Compound & Symmetry & Theory & Density of electronic states at εF [per eV per atom] \\
\hline
YSn2IrPt3Rh & C2/m & ML-r2SCAN meta-GGA & 0.438 \\
orthorhombic Zn6Fe6Nb & Immm, No. 71 & ML-r2SCAN meta-GGA & 0.508 \\
Co3Ni & Cmmm & ML-r2SCAN meta-GGA & 0.79 \\
monoclinic Ti2Te3 & P21/m, No. 11 & ML-r2SCAN+rVV10 & 0.311 \\
tetragonal ZnPtNi2 & P4/mmm, No. 123 & ML-r2SCAN meta-GGA & 0.617 \\
rhombohedral MgFe5S4 & R3m, No. 160 & ML-r2SCAN meta-GGA & 0.284 \\
orthorhombic Pd6B & Fddd, No. 70 & ML-r2SCAN meta-GGA & 0.503 \\
monoclinic Mg2Sr8Si & C2/m, No. 12 & ML-r2SCAN meta-GGA & 0.72 \\
orthorhombic Ca10Cu2Ge4Pt5 & Imm2, No. 44 & ML-r2SCAN meta-GGA & 0.392 \\
orthorhombic Rh5Mo5VTiZr6 & Cmmm, No. 65 & ML-r2SCAN meta-GGA & 0.479 \\
BaSrPb2Sn2 & P2/m & ML-r2SCAN+rVV10 & 0.086 \\
monoclinic RhRuGaNb14 & Cc, No. 9 & ML-r2SCAN meta-GGA & 0.80 \\
La6Y4Zn5In5 & Pmm2 & ML-r2SCAN meta-GGA & 0.699 \\
monoclinic Pt4Dy5Si14 & P21/c, No. 14 & ML-r2SCAN meta-GGA & 0.231 \\
tetragonal Ru5V4Zr & P4/mmm, No. 123 & ML-r2SCAN meta-GGA & 0.87 \\
tetragonal CoThC2 & P41, No. 76 & ML-r2SCAN meta-GGA & 0.264 \\